Approximate values from a learned model for possibly hypothetical materials

When double perovskite Sr2InOsO6 is calculated with ML-r2SCAN+U and HSE06, the integrated intensity of the strongest infrared absorption band is 1644 km/mol.
We ran ML-r²SCAN on CsGdBeF6 (Pbca) and found that its integrated intensity of the strongest infrared absorption band is 557 km/mol.